Estimates for ideal, clean interfaces

We ran ML-r2SCAN+rVV10 on a hcp Tl(10-10)/cubic ZnS(100) stack (remark: this method failed a lab check: work of separation) and found that its interface separation energy is 0.6 J m-2.
We ran ML-r2SCAN+rVV10 on a cubic LaMg(111)/hexagonal La10Si8O3(10-10) stack and found that its interface separation energy is 1.99 J m-2.
When Pm-3m CsPbCl3(100) on Fd-3m ZnAl2O4(100) is calculated with ML-r2SCAN+rVV10, the interface separation energy is 1.28 J m-2.
When a columbite CaNb2O6(100)/cubic TlBr(110) stack is calculated with ML-r2SCAN+rVV10, the interface separation energy is 0.93 J m-2.
We ran ML-r2SCAN+rVV10 on a trigonal CaCd2Sb2(0001)/rock-salt LiI(111) stack and found that its interface separation energy is 0.4 J m-2.
When an orthorhombic Ca3SiO(100)/cubic ZnS(110) stack is calculated with ML-r2SCAN+rVV10, the interface separation energy is 1.34 J m-2.
We ran ML-r2SCAN+rVV10 on a Heusler Co2MnSn(111)/rhombohedral KPrS2(0001) stack (remark: this method failed a lab check: work of separation) and found that its interface separation energy is 0.57 J m-2.
We ran ML-r2SCAN+rVV10 on baddeleyite-structured ZrO2(−111) covered by Mo(110) (remark: this method failed a lab check: a work of adhesion's change between two substrates) and found that its work of interfacial separation per unit area is 1.82 J m-2.
We ran ML-r2SCAN+rVV10 on a bcc Cr(111)/B2 ErMg(111) stack and found that its interface separation energy is 2.91 J m-2.
We ran ML-r2SCAN+rVV10 on P63/mmc LiO(10-12) on P-4m2 InGaSb2(100) [zincblende (110)] and found that its interface separation energy is 1.38 J m-2.
We ran ML-r2SCAN+rVV10 on an orthorhombic Pd7Se4(010)/orthorhombic GeAsSe(001) stack (remark: this method failed a lab check: work of separation) and found that its interface separation energy is 0.89 J m-2.
When a cubic Co2MnGa(100)/tetragonal BaWO4(001) stack is calculated with ML-r2SCAN+rVV10 (remark: this method failed a lab check: work of separation), the interface separation energy is 1.35 J m-2.